## ML molybdenum ditelluride on a bismuth(01-12) electrode
ML-r2SCAN+rVV10 with HSE06 band edges results
remark: this method failed a lab check
Schottky barrier to the conduction band: 0.51 eV

## Mg₂ZnO₃ (Cmc2₁, orthorhombic), cobalt substitutional on magnesium
ML-r2SCAN with HSE06 band edges results
remark: further charges may be stable
acceptor level (−/0) above E_v: 4.67 eV

## Gd(SO₃)F (P2₁/m, monoclinic), oxygen-on-fluorine antisite
ML-r2SCAN with HSE06 band edges results
remark: further charges may be stable
acceptor level (−/0) above E_v: 1.82 eV

## CaHfGeO₅ (C2/c, monoclinic), (100) surface plane, from the bulk band edges
ML-HSE06 results
ionization energy: 8.04 eV

## GaZrTaO6 (P42nm)
ML-r2SCAN results
predicted band-gap energy: 3.22 eV

## BiP2Pd3 (P4/nmm), (100) surface
ML-PBEsol results
vacuum work function: 4.70 eV

## NiAs on Ge(110)
ML-r2SCAN results
interfacial energy per unit area (γ_int): 0.76 J m⁻²

## film of potassium fluoride (100) on copper gallium diselenide (110)
ML-r2SCAN+rVV10 with HSE06 band edges results
barrier height for holes going from KF to CuGaSe₂: -3.67 eV